compound	space group	case	functional	valence band maximum below the vacuum level [eV]
SrCaPdO3 (1 0 -1) surface	No. 12	from the bulk band edges	ML-HSE06	4.70
SnP2O7	P-1	(010) surface, from the bulk band edges	ML-r2SCAN+U	9.84
RaP2O6 (0 0 1) surface	No. 19	from the bulk band edges	ML-r2SCAN	7.37
Rb2TeSe4 (1 1 -2) surface	No. 12	from the bulk band edges	ML-HSE06	4.65